ML estimates for materials that may not exist.

| Formula | Symmetry | Case | Functional | Formation energy [eV] |
|---|---|---|---|---|
| In3SnTe8PdPb3 | P-1 | neutral missing lead atom, lead chemical potential at its upper limit | ML-r2SCAN+rVV10 | 1.27 |
| HfRuP | P-62m | neutral missing ruthenium atom, ruthenium chemical potential at its upper limit | ML-DFT (r2SCAN) | 1.11 |
| BaAl4O7 | C2/c | neutral missing oxygen atom, oxygen chemical potential at its upper limit | ML-DFT (r2SCAN) | 6.45 |
| AcW2In | P63/mmc | neutral W vacancy, W-rich | ML-DFT (r2SCAN) | 1.36 |
| ordered Zr0.75Ti0.25V | R-3m | neutral missing vanadium atom, vanadium chemical potential at its upper limit | ML-DFT (r2SCAN) | 1.60 |
| AlRuIrO6 | P-31c | neutral missing oxygen atom, oxygen chemical potential at its upper limit | ML-DFT (r2SCAN) | 3.40 |
| CaEu(OH)2Cl2 | Pm | neutral missing calcium atom, calcium chemical potential at its upper limit | ML-DFT (r2SCAN) | 3.87 |
| TmF4Al | F-43m | neutral missing fluorine atom, fluorine chemical potential at its upper limit | ML-DFT (r2SCAN) | 6.32 |
| Si6O9N2 | R-3c | neutral missing nitrogen atom, nitrogen chemical potential at its upper limit | ML-r2SCAN+rVV10 | 6.70 |
| BaY4Ti2Fe14Pt3 | Cmm2 | neutral missing platinum atom, platinum chemical potential at its upper limit | ML-DFT (r2SCAN) | 3.29 |
| Bi8GaIr7O32 | P1 | neutral missing bismuth atom, bismuth chemical potential at its upper limit | ML-DFT (r2SCAN) | 4.40 |
| CaLaMnWO6 | Pc | neutral missing oxygen atom, oxygen chemical potential at its upper limit | ML-DFT (r2SCAN) | 5.59 |
| Ta3C2O2 | R-3m | neutral O vacancy, O-rich | ML-DFT (r2SCAN) | 4.77 |
| Cu3NiO4 | P-1 | neutral missing oxygen atom, oxygen chemical potential at its upper limit | ML-r2SCAN+U | 2.49 |
| Hf6ZrSnO16 | P-42m | neutral missing hafnium atom, hafnium chemical potential at its upper limit | ML-DFT (r2SCAN) | 15.57 |
| La3CuAs2Pd | P21/m | neutral As vacancy, As-rich | ML-DFT (r2SCAN) | 3.75 |
| LuY2CaO6 | P-1 | neutral missing oxygen atom, oxygen chemical potential at its upper limit | ML-DFT (r2SCAN) | 0.21 |
| K2Zn3O4 | C2/c | neutral missing oxygen atom, oxygen chemical potential at its upper limit | ML-DFT (r2SCAN) | 4.21 |
| CaLaYHfCON2 | P4/nmm | neutral missing oxygen atom, oxygen chemical potential at its upper limit | ML-DFT (r2SCAN) | 6.74 |
| AgLuGeSe4 | I-4 | neutral missing selenium atom, selenium chemical potential at its upper limit | ML-hybrid DFT (HSE06) | 1.92 |
| Sr6RhAu2 | P2_1/c | neutral missing rhodium atom, rhodium chemical potential at its upper limit | ML-DFT (r2SCAN) | 0.86 |
| KAg3HfS4 | P-43m | neutral missing silver atom, silver chemical potential at its upper limit | ML-r2SCAN+rVV10 | 0.65 |
| MnMo3Ta6 | P6_322 | neutral missing tantalum atom, tantalum chemical potential at its upper limit | ML-r2SCAN+rVV10 | 3.46 |
| Zn2Ge3O8 | C2/m | neutral missing oxygen atom, oxygen chemical potential at its upper limit | ML-DFT (r2SCAN) | 4.67 |